Machine-learning estimates for possibly hypothetical materials (not simulated directly):

[ML-DFT-r2SCAN] Rb₈NpPa₇B₁₆O₄₈ (C2/c): mean electron effective mass = 36 m_e
[ML-r²SCAN+rVV10 with HSE06 band edges] RhSi (110)/NaYS₂ (101̄4) (remark: this method failed a lab check): electron barrier = 1.10 eV